Compound & Space group & System & Method & Remark & (0/-) thermodynamic transition level above the valence band edge [eV] \\
\hline
Sr3Ga2P4 & C2/c, no. 15 & P vacancy defect (Vac_P) & ML-r2SCAN+rVV10 with HSE06 band edges & further charges may be stable & 1.0 \\
skutterudite iridium triarsenide & - & In atom occupying an As lattice site (In_As) & ML-r2SCAN with HSE06 band edges & further charges may be stable & 0.0 \\
SrAgP & P6_3/mmc, no. 194 & Sb atom occupying a P lattice site (Sb_P) & ML-r2SCAN with HSE06 band edges & further charges may be stable & 0.9 \\
SnTi3O8 & P-1, no. 2 & Al atom occupying a Sn lattice site (Al_Sn) & ML-HSE06 & further charges may be stable & 0.8 \\
MgTe2O5 & Pbcn, no. 60 & Ba atom occupying a Te lattice site (Ba_Te) & ML-r2SCAN with HSE06 band edges & further charges may be stable & 0.5 \\
RbKMoSe4 & P2_1/m, no. 11 & Sb atom occupying a Se lattice site (Sb_Se) & ML-HSE06 & further charges may be stable & 1.2 \\
lanthanum silver oxysulfide & P4bm, no. 100 & Cl atom occupying an O lattice site (Cl_O) & ML-HSE06 & further charges may be stable & 2.6 \\
Rb4BeP2 & R-3m, no. 166 & Li atom occupying a Be lattice site (Li_Be) & ML-r2SCAN with HSE06 band edges & further charges may be stable & 0.9 \\
zinc metavanadate & C2/m, no. 12 & Ni atom occupying a Zn lattice site (Ni_Zn) & ML-HSE06 & further charges may be stable & 3.3 \\
C2H3Cl3GaN & Pnma, no. 62 & Cl vacancy defect (Vac_Cl) & ML-HSE06 & further charges may be stable & 4.5 \\
Sr2YPaO6 & P2_1/c, no. 14 & Sr-on-Y antisite defect (Sr_Y) & ML-r2SCAN with HSE06 band edges & further charges may be stable & 0.9 \\
BaBiSbO6 & P-31c, no. 163 & C atom occupying a Sb lattice site (C_Sb) & ML-HSE06 & further charges may be stable & 1.9 \\
indium(III) phosphide & F-43m, no. 216 & Y atom occupying an In lattice site (Y_In) & ML-HSE06 & further charges may be stable & 1.9 \\
SiSeS & P21/c & C on S's site & ML-r2SCAN+rVV10 with HSE06 band edges & further charges may be stable & 1.8 \\
CuGaTe2 & I-42d & Sb on Te's site & ML-r2SCAN+rVV10 with HSE06 band edges & further charges may be stable & 0.1 \\
Sr2Li3Sn2AuS8 & I-42m, no. 121 & S vacancy defect (Vac_S) & ML-HSE06 & further charges may be stable & 2.3 \\
GeO2 & P3221 & Fe on Ge's site & ML-HSE06 & further charges may be stable & 2.4 \\
silver metaborate & Cc, no. 9 & Te atom occupying a B lattice site (Te_B) & ML-HSE06 & further charges may be stable & 1.3 \\
DyPdSb & F-43m, no. 216 & C atom occupying a Sb lattice site (C_Sb) & ML-r2SCAN with HSE06 band edges & further charges may be stable; 4f levels left out & 0.0 \\
Al31SbN32 & P-43m, no. 215 & C atom occupying a N lattice site (C_N) & ML-r2SCAN with HSE06 band edges & further charges may be stable & 0.8 \\
GaSe & P63/mmc & C on Se's site & ML-DD-RSH-CAM & further charges may be stable & 0.8 \\
BaAl2Ge2O8 & P2_1/c, no. 14 & As atom occupying a Ge lattice site (As_Ge) & ML-r2SCAN with HSE06 band edges & further charges may be stable & 4.2 \\
silver(I) sulfate & Fddd, no. 70 & C atom occupying an O lattice site (C_O) & ML-r2SCAN with HSE06 band edges & further charges may be stable & 2.1 \\
BaMg2Bi2 & P-3m1, no. 164 & N atom occupying a Bi lattice site (N_Bi) & ML-r2SCAN+rVV10 with HSE06 band edges & further charges may be stable & 1.1 \\
CdZn4Se5 & I-4m2 & In on Cd's site & ML-r2SCAN with HSE06 band edges & further charges may be stable & 2.3 \\
SrCuSbSe3 & P2_1/m, no. 11 & Se vacancy defect (Vac_Se) & ML-r2SCAN with HSE06 band edges & further charges may be stable & 1.0 \\
KSi2As2 & Immm, no. 71 & Ge atom occupying an As lattice site (Ge_As) & ML-r2SCAN with HSE06 band edges & further charges may be stable & 0.6 \\
Bi2TeS2 & R3m, no. 160 & Pb atom occupying a Bi lattice site (Pb_Bi) & ML-r2SCAN+rVV10 with HSE06 band edges & further charges may be stable & 0.0 \\
K2TeBr6 & P4/mnc & Br vacancy & ML-HSE06 & further charges may be stable & 1.9 \\
Cu2InAlTe4 & I-4, no. 82 & N atom occupying a Te lattice site (N_Te) & ML-DD-RSH-CAM & further charges may be stable & 0.1 \\
Ca2AuSb & Fm-3m & Mg on Sb's site & ML-HSE06 & further charges may be stable & 0.0 \\
CdZn4Be3Se8 & Cmm2, no. 35 & Zn vacancy defect (Vac_Zn) & ML-r2SCAN with HSE06 band edges & further charges may be stable & 0.6 \\